Within ML-r2SCAN+rVV10, a (0 0 1) slab of La2Se in #139 is found to have a work function φ of 2.38 eV.
A (1 0 0) slab of Zn3CoSr in #107 was studied in ML-DFT-r2SCAN, where its work function φ equals 3.41 eV.
Within ML-DFT-r2SCAN, the (311) surface of Pd6Ag2O in Fm-3m is found to have a work function φ of 4.91 eV.
A (0001) slab of Cu3BSb in #194 was studied in ML-DFT-r2SCAN, where its work function φ equals 4.70 eV.
Within ML-DFT-r2SCAN, a (2 1 0) slab of Rh4TiSc5 in #83 is found to have a work function φ of 3.46 eV.
Within ML-DFT-r2SCAN, the (001) surface of Zr6GaN4 in Cmcm is found to have a work function φ of 3.40 eV.
A (0 1 1) slab of AlCu2La2 in #71 was studied in ML-r2SCAN+rVV10, where its work function φ equals 2.58 eV.
Within ML-DFT (LDA), a (20-21) slab of GaSc3As2 in #194 is found to have a work function φ of 3.89 eV.